Estimated by a model fitted to DFT

crystal  theory  remark  work of separation W_sep [J/m2]
I4/mmm MoSi2(101) on R-3m RbLuS2(10-14)  surrogate r²SCAN+rVV10  this method failed a lab check: work of separation  0.7
Fd-3m Ti2C(110) on Im-3m V(110)  surrogate r²SCAN+rVV10  -  4.76
film of Fd-3m NdPt₂(111) on Fm-3m HfC(100)  surrogate r²SCAN+rVV10  -  2.52
film of Fm-3m Yb(110) on Pm-3m TiTc(110)  surrogate r²SCAN+rVV10  -  2.07
film of Fd-3m ZrW₂(110) on P6₃/mmc Ta₄AlC₃(0001)  surrogate r²SCAN+rVV10  -  4.67
P63/mmc Sc2O2S(0001) on Fm-3m Li3Sb(111)  surrogate r²SCAN+rVV10  -  0.74
Fm-3m VN(100) on F-43m BAs(100)  surrogate r²SCAN+rVV10  this method failed a lab check: work of separation  2.13
film of Cmcm Fe₃Al₂Si₄(001) on R-3m KHoS₂(0001)  surrogate r²SCAN+rVV10  this method failed a lab check: work of separation  0.36
film of Fm-3m TiN(100) on I-42d CuBSe₂(110)  surrogate r²SCAN+rVV10  this method failed a lab check: work of separation  0.64
film of R-3m LiPb(11-20) on Pm-3m VTc(110)  surrogate r²SCAN+rVV10  -  2.41
R-3m Bi(0001) on I4/mmm La2O2Te(103)  surrogate r²SCAN+rVV10  this method failed a lab check: work of separation  0.45
film of Pnma ZrGe(001) on P2₁3 PtAl(111)  surrogate r²SCAN+rVV10  -  3.34
film of Fd-3m LaRh₂(100) on P4₂/mnm IrO₂(100)  surrogate r²SCAN+rVV10  -  4.35
Pm-3m PrB6(111) on R-3m Bi(0001)  surrogate r²SCAN+rVV10  -  0.5
film of Fm-3m Al(100) on Aem2 Bi₂TeO₅(100)  surrogate r²SCAN+rVV10  this method failed a lab check: work of separation  0.83
Fm-3m Cu(111) on C2/m Lu2Si2O7(110)  surrogate r²SCAN+rVV10  this method failed a lab check: work of separation  0.87
film of Pnma BaBr₂(101) on C2/c Nb₂O₅(001)  surrogate r²SCAN+rVV10  -  0.6
film of Cmcm CrB(111) on Fm-3m Pd(100)  surrogate r²SCAN+rVV10  -  4.13
film of P2₁/m MoTe₂(001) on R-3m ScAlCO(01-12)  surrogate r²SCAN+rVV10  this method failed a lab check: work of separation  0.52
Ba(110) on Mo2C(101) (ζ-Fe2N structure)  surrogate r²SCAN+rVV10  this method has passed no lab check, and failed one on pairs that react  2.14
Fd-3m Ge(110) on P3121 Se(10-10)  surrogate r²SCAN+rVV10  -  0.68
film of Fm-3m NaBr(110) on F-43m ZnTe(110)  surrogate r²SCAN+rVV10  -  0.54
P-3m1 CaMg2Sb2(0001) on Pnma PbBr2(001)  surrogate r²SCAN+rVV10  -  0.66
film of P6₃/mcm Ti₅Si₃(10-11) on C2/m In₂Si₂O₇(010)  surrogate r²SCAN+rVV10  this method failed a lab check: work of separation  3.46